Hg2H12BI3N2 (P21/m) / ML-r2SCAN+rVV10 / hole mass 1.1 m_e
La8O5N3 (R-3m), (01-18) surface / ML-DFT (r2SCAN) / work function 2.0 eV
(001)-oriented Ba2RuSe4 surface (P21/m), from the bulk band edges / ML-r2SCAN+rVV10 / ionization potential 3.6 eV
(101)-oriented SbSBr surface (Pnma) / ML-r2SCAN+rVV10 / ionization potential 6.3 eV
In0.5625Ga0.4375P/Cd0.0625Mg0.9375S on GaAs(001) / ML-HSE06+SOC (remark: this method failed a lab check) / electron barrier from the first layer into the second 0.4 eV
Ca3Al2P4 (C2/c), Mg dopant on an Al site, growth conditions most conducive to defect formation / ML-r2SCAN with HSE06 band edges (remark: further charges may be stable) / formation energy with Fermi level in mid gap 0.2 eV
W3O6(BO3)2 (P1) / ML-r2SCAN+U / hole mass 3 m_e
Ba3Pt8Al (R3m) / ML-DFT (r2SCAN) / plasma frequency 3.3 eV
amorphous Hf61Ge29Al10 oxide / ML-DFT (r2SCAN) (remark: a learned potential made the glass) / static dielectric constant 14
BAs(001)/CuGa2 interface / ML-r2SCAN with HSE06 band edges (remark: this method failed a lab check) / electron barrier 1.3 eV
CaMg2Ga2P4 (R-3m) / ML-DFT (r2SCAN) / estimated band gap 0.7 eV
Co2SnSb (P-6m2) / ML-DFT (r2SCAN) / estimated band gap 0.0 eV